crystal  symmetry  method  result
B20-type MnGe  -  ML-r²SCAN  average linear thermal expansion coefficient at 300 K 27.0 ppm/K
Bi$_{4}$Ca$_{8}$H$_{2}$O  I4/mmm  ML-r²SCAN, quasi-harmonic to first order  mean linear thermal expansion coefficient at 300 K from r2SCAN 17.2 ppm/K
CrTi2As3  P-3m1  ML-r²SCAN, quasi-harmonic to first order  mean linear thermal expansion coefficient at 300 K from r2SCAN 10.9 ppm/K
Rb3KLi2Fe2Br12  R3m  ML-r²SCAN, quasi-harmonic to first order  mean linear thermal expansion coefficient at 300 K from r2SCAN 36.0 ppm/K
Sc3Ti2Ge3  Pnma  ML-r²SCAN, quasi-harmonic to first order  mean linear thermal expansion coefficient at 300 K from r2SCAN 10.0 ppm/K
ordered Zr$_{2.25}$Ti$_{0.75}$TaSn$_{2}$C$_{2}$  P3m1  ML-r²SCAN, quasi-harmonic to first order  mean linear thermal expansion coefficient at 300 K from r2SCAN 7.4 ppm/K
MgBeSe2  I-42d  ML-r²SCAN, quasi-harmonic to first order  mean linear thermal expansion coefficient at 300 K from r2SCAN 7.0 ppm/K
V$_{2}$P  Pnma  ML-r²SCAN  average linear thermal expansion coefficient at 300 K 8.0 ppm/K
CuYO2  P63/mmc  ML-r²SCAN, quasi-harmonic to first order  mean linear thermal expansion coefficient at 300 K from r2SCAN 2.9 ppm/K
Rh$_{4}$EuCa$_{2}$  Immm  ML-r²SCAN, quasi-harmonic to first order  mean linear thermal expansion coefficient at 300 K from r2SCAN 11.0 ppm/K
Co$_{3}$MnSi$_{2}$  P$\bar{3}$m1  ML-r²SCAN, quasi-harmonic to first order  mean linear thermal expansion coefficient at 300 K from r2SCAN 9.1 ppm/K
WSr$_{2}$O$_{5}$  Pna2$_{1}$  ML-r²SCAN  average linear thermal expansion coefficient at 300 K 11.7 ppm/K
ZrSr$_{2}$O$_{4}$  I4/mmm  ML-r²SCAN, quasi-harmonic to first order  mean linear thermal expansion coefficient at 300 K from r2SCAN 10.5 ppm/K
Ru$_{2}$SrO$_{4}$  P$\bar{1}$  ML-r²SCAN  average linear thermal expansion coefficient at 300 K 6.9 ppm/K
MnS  P4/nmm  ML-r²SCAN+rVV10  average linear thermal expansion coefficient at 300 K 11.2 ppm/K
Ge$_{25}$Ir$_{12}$Pd$_{8}$  R$\bar{3}$  ML-r²SCAN, quasi-harmonic to first order  mean linear thermal expansion coefficient at 300 K from r2SCAN 8.7 ppm/K
Y6Mg5Zr3Sc3Ir  Cm  ML-r²SCAN, quasi-harmonic to first order  mean linear thermal expansion coefficient at 300 K from r2SCAN 11.0 ppm/K
Bi$_{2}$N  Pbcn  ML-r²SCAN  average linear thermal expansion coefficient at 300 K 16.7 ppm/K
Ti2C  P-3m1  ML-r²SCAN, quasi-harmonic to first order  mean linear thermal expansion coefficient at 300 K from r2SCAN 5.7 ppm/K
ZnMg$_{6}$Ca$_{2}$Te$_{4}$O$_{21}$  P6$_{3}$mc  ML-r²SCAN, quasi-harmonic to first order  mean linear thermal expansion coefficient at 300 K from r2SCAN 7.8 ppm/K
GaIrCo$_{2}$  Fm$\bar{3}$m  ML-r²SCAN  average linear thermal expansion coefficient at 300 K 10.1 ppm/K
ordered MoSe$_{0.5}$S$_{1.5}$  P$\bar{3}$1c  ML-r²SCAN+rVV10  average linear thermal expansion coefficient at 300 K 7.6 ppm/K
PdZr$_{3}$C  Cmcm  ML-r²SCAN, quasi-harmonic to first order  mean linear thermal expansion coefficient at 300 K from r2SCAN 7.4 ppm/K
AuMo$_{6}$Mg  Pm$\bar{3}$n  ML-r²SCAN, quasi-harmonic to first order  mean linear thermal expansion coefficient at 300 K from r2SCAN 6.8 ppm/K